{"compound": "junction between SiGe (Ge content 68.75%) and SiGe (Ge content 15.625%), (001) orientation, at the in-plane lattice constant of Si", "method": "ML-HSE06 with spin–orbit coupling", "remark": "this method failed a lab check", "CBO (second layer relative to the first layer) [eV]": -0.2}
{"compound": "junction between SiGe (Ge content 37.5%) and SiGe (Ge content 40.625%), (001) orientation, at the in-plane lattice constant of Zn0.875Cd0.125Se", "method": "ML-HSE06 with spin–orbit coupling", "remark": "this method failed a lab check", "CBO (second layer relative to the first layer) [eV]": 0.0}
{"compound": "In0.25Ga0.75N/Mg0.375Cd0.0625Zn0.5625O on GaN(0001)", "method": "ML-HSE06 with spin–orbit coupling", "remark": "this method failed a lab check", "CBO (second layer relative to the first layer) [eV]": 0.6}
{"compound": "In0.3125Ga0.6875As/Al0.375Ga0.625As0.0625P0.9375 on In0.25Ga0.75As(001)", "method": "ML-HSE06 with spin–orbit coupling", "remark": "this method failed a lab check", "CBO (second layer relative to the first layer) [eV]": 0.3}
{"compound": "Hg0.625Cd0.375S0.3125Se0.6875/ZnTe on GaSb(001)", "method": "ML-HSE06 with spin–orbit coupling", "remark": "this method failed a lab check", "CBO (second layer relative to the first layer) [eV]": 1.7}
{"compound": "junction between MgZnO (Mg content 12.5%) and Mg0.375Cd0.125Zn0.5O, (0001) orientation, at the in-plane lattice constant of GaN", "method": "ML-HSE06 with spin–orbit coupling", "remark": "this method failed a lab check", "CBO (second layer relative to the first layer) [eV]": 0.0}
{"compound": "junction between In0.0625Al0.5625Ga0.375As and InP, (110) orientation, at the in-plane lattice constant of InP", "method": "ML-HSE06 with spin–orbit coupling", "remark": "this method failed a lab check", "CBO (second layer relative to the first layer) [eV]": -0.3}
{"compound": "In0.5Ga0.5Sb/In0.125Al0.875As0.375Sb0.625 on GaAs(001)", "method": "ML-HSE06 with spin–orbit coupling", "remark": "this method failed a lab check", "CBO (second layer relative to the first layer) [eV]": 0.2}
{"compound": "junction between CdTe and In0.125Al0.5625Ga0.3125As0.5Sb0.5, (110) orientation, at the in-plane lattice constant of GaSb", "method": "ML-HSE06 with spin–orbit coupling", "remark": "this method failed a lab check", "CBO (second layer relative to the first layer) [eV]": -0.1}
{"compound": "junction between GaAs and Al0.75Ga0.25As0.9375Sb0.0625, (001) orientation, at the in-plane lattice constant of GaAs", "method": "ML-HSE06 with spin–orbit coupling", "remark": "this method failed a lab check", "CBO (second layer relative to the first layer) [eV]": 0.2}
{"compound": "junction between GaAsSb (Sb content 43.75%) and Al0.5Ga0.5As0.75P0.25, (001) orientation, at the in-plane lattice constant of In0.5625Al0.4375P", "method": "ML-HSE06 with spin–orbit coupling", "remark": "this method failed a lab check", "CBO (second layer relative to the first layer) [eV]": 0.1}
{"compound": "junction between InAsP (P content 37.5%) and In0.375Al0.625As0.375Sb0.625, (001) orientation, at the in-plane lattice constant of InAs", "method": "ML-HSE06 with spin–orbit coupling", "remark": "this method failed a lab check", "CBO (second layer relative to the first layer) [eV]": 1.0}
{"compound": "junction between In0.1875Ga0.8125As0.1875P0.8125 and SiGe (Ge content 84.375%), (110) orientation, at the in-plane lattice constant of GaAs", "method": "ML-HSE06 with spin–orbit coupling", "remark": "this method failed a lab check", "CBO (second layer relative to the first layer) [eV]": -0.2}
{"compound": "Zn0.375Cd0.625S0.6875Te0.3125/In0.625Al0.375P on InP(110)", "method": "ML-HSE06 with spin–orbit coupling", "remark": "this method failed a lab check", "CBO (second layer relative to the first layer) [eV]": 0.4}
{"compound": "junction between ZnO and CdMgO (Cd content 12.5%), (0001) orientation, at the in-plane lattice constant of GaN", "method": "ML-HSE06 with spin–orbit coupling", "remark": "this method failed a lab check", "CBO (second layer relative to the first layer) [eV]": 0.8}
{"compound": "junction between InGaAs (In content 75%) and InGaAs (In content 37.5%), (001) orientation, at the in-plane lattice constant of InAs", "method": "ML-HSE06 with spin–orbit coupling", "remark": "this method failed a lab check", "CBO (second layer relative to the first layer) [eV]": 0.1}
{"compound": "junction between In0.25Ga0.75As0.75Sb0.25 and In0.875Al0.125As0.25P0.75, (001) orientation, at the in-plane lattice constant of InAs", "method": "ML-HSE06 with spin–orbit coupling", "remark": "this method failed a lab check", "CBO (second layer relative to the first layer) [eV]": 0.3}
{"compound": "junction between In0.25Al0.125Ga0.625N and AlGaN (Al content 18.75%), (10−10) orientation, at the in-plane lattice constant of Al0.625Ga0.375N", "method": "ML-HSE06 with spin–orbit coupling", "remark": "this method failed a lab check", "CBO (second layer relative to the first layer) [eV]": 0.7}
{"compound": "junction between AlSb and InAlN (In content 56.25%), (001) orientation, at the in-plane lattice constant of InP0.6875Sb0.3125", "method": "ML-HSE06 with spin–orbit coupling", "remark": "this method failed a lab check", "CBO (second layer relative to the first layer) [eV]": -1.1}
{"compound": "junction between InAs and Hg0.125Zn0.125Mg0.75S, (001) orientation, at the in-plane lattice constant of InP", "method": "ML-HSE06 with spin–orbit coupling", "remark": "this method failed a lab check", "CBO (second layer relative to the first layer) [eV]": 0.9}
{"compound": "junction between HgZnTe (Hg content 68.75%) and CdTe, (001) orientation, at the in-plane lattice constant of MgTe", "method": "ML-HSE06 with spin–orbit coupling", "remark": "this method failed a lab check", "CBO (second layer relative to the first layer) [eV]": 0.7}
{"compound": "junction between InAlN (In content 18.75%) and GaN, (10−10) orientation, at the in-plane lattice constant of Al0.1875Ga0.8125N", "method": "ML-HSE06 with spin–orbit coupling", "remark": "this method failed a lab check", "CBO (second layer relative to the first layer) [eV]": -0.2}
{"compound": "junction between InP and In0.1875Al0.8125As0.6875Sb0.3125, (001) orientation, at the in-plane lattice constant of In0.75Al0.25As", "method": "ML-HSE06 with spin–orbit coupling", "remark": "this method failed a lab check", "CBO (second layer relative to the first layer) [eV]": 0.7}
{"compound": "In0.9375Ga0.0625P/In0.6875Al0.3125As0.5625P0.4375 on GaAs(001)", "method": "ML-HSE06 with spin–orbit coupling", "remark": "this method failed a lab check", "CBO (second layer relative to the first layer) [eV]": 0.2}
{"compound": "junction between In0.1875Ga0.8125As0.0625Sb0.9375 and InAlAs (In content 31.25%), (001) orientation, at the in-plane lattice constant of Al0.5Ga0.5Sb", "method": "ML-HSE06 with spin–orbit coupling", "remark": "this method failed a lab check", "CBO (second layer relative to the first layer) [eV]": 0.1}
{"compound": "junction between MgSSe (Se content 81.25%) and InGaAs (In content 93.75%), (001) orientation, at the in-plane lattice constant of GaAs", "method": "ML-HSE06 with spin–orbit coupling", "remark": "this method failed a lab check", "CBO (second layer relative to the first layer) [eV]": -1.1}
{"compound": "junction between AlGaSb (Al content 6.25%) and InSb, (001) orientation, at the in-plane lattice constant of GaSb", "method": "ML-HSE06 with spin–orbit coupling", "remark": "this method failed a lab check", "CBO (second layer relative to the first layer) [eV]": -0.2}
{"compound": "junction between In0.5625Al0.4375As0.875Sb0.125 and Al0.9375Ga0.0625As0.0625Sb0.9375, (001) orientation, at the in-plane lattice constant of GaAs0.0625Sb0.9375", "method": "ML-HSE06 with spin–orbit coupling", "remark": "this method failed a lab check", "CBO (second layer relative to the first layer) [eV]": 0.8}
{"compound": "junction between In0.5625Al0.0625Ga0.375As and AlAs, (001) orientation, at the in-plane lattice constant of InP", "method": "ML-HSE06 with spin–orbit coupling", "remark": "this method failed a lab check", "CBO (second layer relative to the first layer) [eV]": 0.6}
{"compound": "junction between GaAsSb (Sb content 37.5%) and HgZnSe (Hg content 50%), (110) orientation, at the in-plane lattice constant of GaSb", "method": "ML-HSE06 with spin–orbit coupling", "remark": "this method failed a lab check", "CBO (second layer relative to the first layer) [eV]": -0.3}
{"compound": "Si0.875Ge0.03125Sn0.09375/Si0.4375Sn0.5625 on Si0.90625Ge0.09375(001)", "method": "ML-HSE06 with spin–orbit coupling", "remark": "this method failed a lab check", "CBO (second layer relative to the first layer) [eV]": 0.1}
{"compound": "Al0.875Ga0.125P/Hg0.25Zn0.75S0.125Se0.875 on GaAs(110)", "method": "ML-HSE06 with spin–orbit coupling", "remark": "this method failed a lab check", "CBO (second layer relative to the first layer) [eV]": -0.4}